Properties predicted by machine learning for possibly hypothetical materials (not first-principles results)

We ran ML-HSE06+SOC on In0.3125Ga0.6875As/In0.3125Al0.6875As0.125P0.875 on InP(001) (remark: this method failed a lab check) and found that its valence band lineup (first layer measured from the second layer) is 0.56 eV.
We ran ML-r2SCAN+rVV10 on CuMg16Si15Sb16As16 (space group P1, #1) and found that its bulk modulus K is 56 GPa.